Values estimated by a neural network for possibly hypothetical materials (not first-principles results)

| compound | symmetry | case | method | median speed (heat carriers) [km/s] |
|---|---|---|---|---|
| trigonal Ru2MgSrO8 | P-3m1, no. 164 | at 300 kelvin | ML-DFT (r2SCAN) | 2.09 |
| monoclinic LiCl·2H2O | P21/c, no. 14 | at 300 kelvin | ML-DFT (r2SCAN) | 2.33 |
| trigonal MoMgAgF6 | P-31c, no. 163 | at 300 kelvin | ML-DFT (r2SCAN) | 1.69 |
| monoclinic Na3YB2O6 | P21/c, no. 14 | at 300 kelvin | ML-DFT (r2SCAN) | 2.42 |
| orthorhombic IrLi3H4 | Cmcm, no. 63 | at 300 kelvin | ML-DFT (r2SCAN) | 2.34 |
| rhombohedral Cr3FeZn2S8 | R-3m, no. 166 | at 300 kelvin | ML-DFT (r2SCAN) | 3.21 |
| rhombohedral In4HgP4Se | R3m, no. 160 | at 300 kelvin | ML-r2SCAN+rVV10 | 1.76 |
| rhombohedral Ga4Sr3O9 | R3, no. 146 | at 300 kelvin | ML-DFT (r2SCAN) | 2.35 |
| tetragonal In2LiPSe2 | I-4m2, no. 119 | at 300 kelvin | ML-r2SCAN+rVV10 | 1.85 |
| monoclinic MnCu2GeSe2O2 | C2, no. 5 | at 300 kelvin | ML-DFT (r2SCAN) | 2.07 |
| monoclinic MgAgBTe3 | Cm, no. 8 | at 300 kelvin | ML-r2SCAN+rVV10 | 1.59 |
| Mn2Hf(P2O7)2 | C2/c | at 300 K | ML-r2SCAN+U | 2.75 |